Learned estimates of DFT results for known or invented materials:

We ran ML-HSE06 on Ba2CaGa12CuO22 in P2/m and found that its predicted E_gap is 3.77 eV.
We ran ML-r2SCAN on Pd2Pt5Zn in I4/mmm (remark: without LO-TO splitting) and found that its highest-frequency Γ mode without LO–TO splitting is 218 cm⁻¹.
We ran ML-HSE06 on F4 Tl1 W2 in C2/c, monoclinic and found that its predicted E_gap is 1.82 eV.
We ran ML-r²SCAN+rVV10 on CdTe (110) (F4̄3m)/BaWO₄ (001) (I4₁/a) (remark: this method failed a lab check) and found that its W_sep is 0.33 J/m2.
We ran ML-r²SCAN+rVV10 on Ge1 K16 Mg8 O32 Si7 in R3, rhombohedral and found that its electron band mass is 0.50 m₀.
When amorphous Ti51Ta31Mo18 oxide is calculated with ML-r2SCAN (remark: a learned potential made the glass), the ε(0) is 23.1.
When amorphous Si63B29Ge8 oxynitride with 62% N is calculated with ML-r2SCAN (remark: a learned potential made the glass), the ε(0) is 6.34.
We ran ML-r²SCAN+rVV10 on YH₂ (111) (Fm3̄m)/Lu (101̄1) (P6₃/mmc) (remark: this method failed a lab check) and found that its W_sep is 1.76 J/m2.
When a (0001)-oriented surface of Au1 Bi1 Te2 in P3₁21, trigonal is calculated with an ML model of the study of adsorption in HSE06+D4 (starting from r²SCAN+rVV10's structures), the O adsorption energy (HSE06+D4) is 1.98 eV.
When the Ga vacancy in Cu1 Ga1 P2 Sr1 in P2₁/c, monoclinic (at the chemical potential limit most favorable to the defect) is calculated with ML-r²SCAN+rVV10 with HSE06 band edges (remark: further charges may be stable), the ΔH_f (E_F = E_VBM + E_g/2) is 1.42 eV.
We ran ML-HSE06 on a learned potential's paths on Ge migration by the vacancy mechanism in MgGa2GeO6 in C2/c (charge: 3, path: the easiest) and found that its diffusion barrier is 1.63 eV.
We ran ML-r2SCAN on a (111)-oriented surface of Al1 Sn1 V6 in Pm3̄, cubic and found that its workfunction is 3.98 eV.
We ran ML-r²SCAN+rVV10 on amorphous 61.3Ta₂O₅-25.8SiO₂-12.9ZrO₂ (mol%) (remark: a learned potential made the glass) and found that its ΔE_f is -3.05 eV per atom.
We ran ML-HSEsol on Bi1 H3 Si6 in Cmc2₁, orthorhombic and found that its static dielectric constant ε_0 is 11.0.
We ran ML-r²SCAN+rVV10 on Br8 Li1 Sc3 in R3̄m, rhombohedral and found that its formation energy from the elements is -1.86 eV per atom.
When RbSbS2 in P21/c is calculated with ML-r²SCAN and r²SCAN+rVV10, the electronic contribution to the dielectric constant is 5.37.
When C₁₀H₁₄O₃Se in P1̄, triclinic is calculated with ML-r²SCAN+rVV10, the predicted E_gap is 3.78 eV.
When La15 Mn6 Ru4 Y27 Zn2 in P1̄, triclinic is calculated with ML-r2SCAN, the formation energy from the elements is -0.06 eV per atom.
We ran ML-r²SCAN+rVV10 on a-Ta₈Te₉₂ (remark: a learned potential made the glass) and found that its ΔE_f is 0.04 eV per atom.
When the Cr impurity in W at T = 550 K is calculated with ML-r2SCAN, the ΔG_seg (bulk → GB) is -0.63 eV.
We ran ML-r²SCAN+rVV10 on monolayer SnS on Rh(111) and found that its rigid work of separation is 2.05 J/m2.
When a (100)-oriented surface of Al3 Co2 Si1 in Fd3̄m, cubic is calculated with ML-RPBE, the DFT-RPBE adsorption energy E_ads of N is -0.41 eV.
When Fm-3m Ag(111) on P21/c Ba2Bi2O5(100) is calculated with ML-r²SCAN+rVV10 with HSE06 band edges (remark: this method failed a lab check), the φ_Bn is 0.70 eV.
When Hg3(PO4)Cl in P213 is calculated with ML-r2SCAN, the electron band mass is 1.18 m₀.